Learned estimates of DFT results for real and hypothetical materials:

ML-HSE run on La3TaO7 [Cmmm], (110) surface, from the bulk band edges finished: ionization potential (IP) = 5.73 eV
ML-r2SCAN+rVV10 with HSE06 band edges run on Ga2O3(100) (β-gallia structure)–Cu3Au(111) interface finished: ΦBn = 0.70 eV
ML-r²SCAN run on amorphous SiO2/HfO2 with an oxide layer of 75% La and 25% Sc (remark: a learned potential made the glass; this method failed a lab check; the HfO2 is largely crystalline) finished: gate threshold voltage shift = -0.540 V
ML-r2SCAN+rVV10 with HSE06 band edges run on ordered WSe0.5S1.5 [P3m1], point defect V_Se (remark: further charges may be stable) finished: acceptor ionization energy (0/1−) = 1.18 eV
ML-r2SCAN+rVV10 run on tetragonal Pd4S(001) on a rhombohedral Bi2Te2Se(0001) substrate (remark: this method failed a lab check) finished: interfacial work of separation = 1.77 J m-2
ML-RPBE run on GaHSe(001) surface [P4_2/mmc] finished: RPBE ΔE_ads(*C) = 4.56 eV
ML-r²SCAN run on La5In2PdRh5 [I4/mmm] finished: compression modulus = 85 GPa
ML-r²SCAN run on SiO2/TaMg interface (remark: a learned potential made the glass) finished: W_sep (unrelaxed) = 1.35 J m-2
an ML model of the study of a defect (r2SCAN, against HSE06's band edges, with one trapped carrier's self-interaction removed) run on MgBe3Te4 [Pmn21], N on Te's site (remark: further charges may be stable) finished: ΔEf of the defect at midgap under optimal growth conditions for its formation = 1.59 eV
ML-r2SCAN+rVV10 run on MnPSe3 [C2/m] finished: mh* = 1.66 m0
ML-r²SCAN run on CuBiTi2O4NH5 [P-1] finished: mh* = 4.9 m0
ML-r2SCAN+rVV10 run on (HfO2)0.912(Sc2O3)0.036(MgO)0.052 glass (remark: a learned potential made the glass) finished: dens. = 9.01 g/cm³
ML-HSE run on CuBeGaSe3 [Cm], point defect N_Se (remark: further charges may be stable) finished: acceptor ionization energy (0/1−) = 0.04 eV
ML-r²SCAN run on WO3(103) surface [I-42d] finished: ionization potential (IP) = 8.42 eV
ML-GGA-PBEsol run on ScMn3Si(0001) surface [P-62c] finished: workfunction = 3.77 eV
ML-r²SCAN run on Na4LaS5 [I4/mmm], (101) surface finished: workfunction = 4.30 eV
ML-r²SCAN run on K3TiOF5 [P1] finished: effective mass of electrons = 34 m0
ML-r²SCAN run on Ra5(AsO4)3F [P6_3/m] finished: static dielectric constant κ = 10.2
ML-r²SCAN run on CaDy3In28Ir8 [I4/mmm] (remark: 4f levels left out) finished: predicted energy band gap = 0.00 eV
ML-r2SCAN+rVV10 with HSE06 band edges run on tetragonal TeO2(101) covered by rhombohedral PtCoO2(01-12) (remark: this method failed a lab check) finished: ΦBn = 1.75 eV
ML-DD-RSH-CAM run on ordered In0.25Al0.75P [P-43m], point defect Mg_In (remark: further charges may be stable) finished: acceptor ionization energy (0/1−) = 0.16 eV
ML-r2SCAN+rVV10 run on Gd2RhSi3(011) surface [Fmmm] finished: γ_surf = 1.70 J m-2
ML-r2SCAN with HSE06 band edges run on N-terminated diamond(001) with a ScZn12 overlayer (remark: this method failed a lab check) finished: ΦBn = 3.36 eV
ML-r2SCAN+rVV10 run on hexagonal Ca5P3O12F(11-20) on a cubic SrTiO3(100) substrate (remark: this method failed a lab check) finished: interfacial work of separation = 1.06 J m-2
ML-r2SCAN+rVV10 with HSE06 band edges run on Fm-3m Cu(100) on Pnma SrH2(001), fit 4 (remark: this method failed a lab check) finished: ΦBn = 1.04 eV
ML-r2SCAN with HSE06 band edges run on TaIr3 on BAs(110) (remark: this method failed a lab check) finished: ΦBn = 1.42 eV
ML-r2SCAN+rVV10 run on CaTiO3(100) (orthorhombic perovskite structure)–Cu(001) interface (remark: this method failed a lab check) finished: interfacial work of separation = 1.05 J m-2
ML-r2SCAN+rVV10 run on Fd-3m HfMo2(100) on R3m NiS(11-20) (remark: this method failed a lab check) finished: interfacial work of separation = 4.30 J m-2
ML-r2SCAN+rVV10 with HSE06 band edges run on BaS2 [C2/c], point defect F_S, optimal growth conditions for forming the defect (remark: further charges may be stable) finished: ΔHf (EF = E_VBM + Eg/2) = 1.42 eV
ML-G₀W₀@HSE06 with spin-orbit coupling run on Ca2ZnAs2 [P3m1] finished: predicted energy band gap = 1.39 eV
ML-BEEF-vdW, on RPBE's structures run on Hf2CoSn6(001) surface [Amm2] finished: H adsorption energy (BEEF-vdW) = -0.04 eV
ML-GGA-PBEsol run on LaZn9Al2(211) surface [I4_1/amd] finished: workfunction = 4.07 eV